Machine-learned estimates follow: all values approximate what the named method would give, and none is a calculation or measurement. Some random noise has been added.

For the E_bind (neutral defects, > 0 is attractive) for the nickel-ruthenium pair (Ni_Ge–Ru_Si) in zinc-blende SiGe (chemically ordered alloy), the ML-predicted HSE value is 0.40 eV.
Question: For the defect in diamond cubic Si (Fd-3m) made by adding fluorine at an interstitial site to a complex of one vacancy and four Sn on adjoining lattice sites, what is the sequential binding energy (energy with which the preformed neutral cluster holds one further neutral interstitial) in ML-predicted HSE? Answer: 1.2 eV.
With ML-predicted HSE, the stepwise interstitial binding energy for the Al_i defect held at a vacancy whose nearest neighbours include three In in diamond-cubic Ge (Fd-3m) (remark: all defects neutral) is 2.71 eV.
In the ML-predicted HSE description of the vacancy-centred S3V cluster in diamond cubic Si (Fd$\bar{3}$m, #227) with an interstitial ruthenium atom attached, the neutral-interstitial binding energy is 1.57 eV.
When a defect pair of a sodium interstitial and a substitutional calcium dopant in diamond-cubic Ge is treated with ML-predicted HSE, the binding energy (positive if they attract) (between neutral defects) is about 2.0 eV.
Question: For a dopant-vacancy complex of composition TeV in diamond-cubic Ge (Fd-3m) after capturing a single manganese interstitial, what is the interstitial detachment energy (cost of moving the added interstitial far from the cluster, all species neutral) in ML-predicted HSE? Answer: 3.5 eV.
Next is a single SnTe2V defect in diamond-cubic germanium, where ML-predicted HSE puts the total association energy (energy released when the vacancy and all dopants come together, all species neutral) at 5.5 eV.
